hexagonal RhGa7Al3Nb6 (P-62m) by ML-r2SCAN → elastic constant (C13) 96 GPa
orthorhombic CrSc3C3 (Cmcm) by ML-r2SCAN → elastic constant (C13) 81 GPa
Sr3HfVO7 (I4mm) by ML-r²SCAN+U → elastic constant (C13) 88 GPa
hexagonal Ni11In4Mg4Y6 (P63/mmc) by ML-r2SCAN → elastic constant (C13) 59 GPa
tetragonal Ga2AuCr2 (P4/mbm) by ML-r2SCAN → elastic constant (C13) 71 GPa
Ca3Mg3Al8 (Immm) by ML-r2SCAN → elastic constant (C13) 27 GPa
Sr2CoC (Immm) by ML-r²SCAN+rVV10 → elastic constant (C13) 8 GPa
NiPdLi6 (P4/mmm) by ML-r2SCAN → elastic constant (C13) 30 GPa
orthorhombic CuZr3C (Cmcm) by ML-r2SCAN → elastic constant (C13) 85 GPa
orthorhombic V6SiP4 (Cmcm) by ML-r2SCAN → elastic constant (C13) 103 GPa
Ti3WAl2Si2 (P3m1) by ML-r2SCAN → elastic constant (C13) 86 GPa
tetragonal InPd6Mo (P4/mmm) by ML-r2SCAN → elastic constant (C13) 147 GPa